Cu<sub>2</sub>ZrO<sub>3</sub> (space group P2<sub>1</sub>/c)
functional: ML-GW (G0W0@HSE06)
estimated band gap: 2.51 eV

interface between crystalline AuMo and a-ZrO<sub>2</sub>
functional: ML-DFT (r2SCAN)
remark: a learned potential made the glass
unrelaxed work of separation: 1.96 J/m²

Li<sub>2</sub>VCu<sub>3</sub>Rh(001) surface (space group Pmmm)
functional: an ML model of the study of adsorption in HSE06 (starting from r2SCAN+D4's structures)
adsorption energy of CO by HSE06: -1.62 eV

Sr<sub>4</sub>Ga<sub>2</sub>Fe<sub>4</sub>MoO<sub>13</sub> (space group P3m1)
functional: ML-r2SCAN+U and HSE06
electronic permittivity: 4.37

amorphous Sb20Ge15Si28Te37
functional: an ML model of a learned potential
density: 4.90 g/cm³

body-centered tetragonal In (101)/monoclinic Ga<sub>2</sub>O<sub>3</sub> (100)
functional: ML-r2SCAN+rVV10
remark: this method failed a lab check
work of separation: 0.46 J/m²

Ag2GeO3 (space group Cmc21), O on Ge's site
functional: ML-hybrid DFT (HSE06)
remark: further charges may be stable
transition level above valence band (0/-1): 0.96 eV

Si<sub>4</sub>O<sub>5</sub>(PO<sub>4</sub>)<sub>2</sub> (space group P-4m2)
functional: ML-DFT (r2SCAN)
estimated band gap: 6.16 eV

Ta<sub>3</sub>Ti<sub>8</sub>C<sub>4</sub>N<sub>6</sub> (space group P4<sub>2</sub>/n)
functional: ML-DFT (r2SCAN)
resistivity at 300 K: 37.5 μΩ cm

Ca<sub>2</sub>Ge<sub>3</sub>O<sub>8</sub> (space group C2/m), Sb replacing Ge (Sb<sub>Ge</sub>), growth conditions giving the lowest defect formation energy
functional: ML-r2SCAN with HSE06 band edges
remark: further charges may be stable
formation energy with Fermi level in mid gap: -0.19 eV

Mg<sub>2</sub>Ni<sub>3</sub>In(10-10) surface (space group P6<sub>3</sub>/mmc)
functional: ML-RPBE
adsorption energy of CO by RPBE: -1.67 eV

interface between Rh<sub>3</sub>Hf and a-Al<sub>2</sub>O<sub>3</sub>, with 7 O/nm² at the interface
functional: ML-DFT (r2SCAN)
remark: a learned potential made the glass
unrelaxed work of separation: 3.01 J/m²

AgIn<sub>26</sub>As<sub>26</sub>I (space group R3m)
functional: ML-DFT (PBEsol)
shear modulus: 23.9 GPa

YCo2 on Si(001)
functional: ML-r2SCAN with HSE06 band edges
remark: this method failed a lab check
electron barrier: 0.30 eV

SrTiN<sub>2</sub> (space group Pmmn), paired Sr-on-Ti and Ti-on-Sr antisites, charge: 0
functional: ML-DFT (r2SCAN)
energy to exchange two nearby atoms: 4.00 eV

La<sub>2</sub>Ti<sub>2</sub>NbO<sub>6</sub> (space group P6<sub>3</sub>/mmc)
functional: ML-DFT (r2SCAN)
mean linear thermal expansion at 300 K: 7.8 ppm/K

Rb<sub>2</sub>Sc<sub>4</sub>O<sub>7</sub>(0001) surface (space group P-31m)
functional: ML-DFT (r2SCAN)
surface energy: 0.64 J/m²

Mo<sub>2</sub>Nb<sub>4</sub>N<sub>3</sub>(210) surface (space group P4<sub>2</sub>/mnm)
functional: ML-DFT (r2SCAN)
work function: 3.78 eV

Ba<sub>2</sub>Ag(NbO<sub>4</sub>)<sub>2</sub>(10-1) surface (space group P2<sub>1</sub>/c), from the bulk band edges
functional: ML-DFT (r2SCAN)
ionization potential: 5.28 eV

BeInGaTeSe<sub>3</sub> (space group P-1)
functional: ML-r2SCAN+rVV10
estimated band gap: 1.67 eV

β-In0.25Ga1.75O3/β-Al0.5In0.5GaO3 on β-Al0.25Ga1.75O3(−201)
functional: an ML model of a dielectric-dependent hybrid + SOC
remark: this method failed a lab check
hole barrier from the first layer into the second: -0.27 eV

MgSb<sub>2</sub>H<sub>4</sub>F<sub>16</sub> (space group P-1)
functional: ML-r2SCAN+rVV10
estimated band gap: 6.04 eV

RbNaSi<sub>2</sub> (space group R-3m), Si interstitial (Si<sub>i</sub>)
functional: ML-DD-RSH-CAM
remark: further charges may be stable
transition level above valence band (+1/0): 0.84 eV

Na<sub>2</sub>TaNbTe<sub>4</sub>(012) surface (space group Pmmn)
functional: ML-r2SCAN+rVV10
surface energy: 0.61 J/m²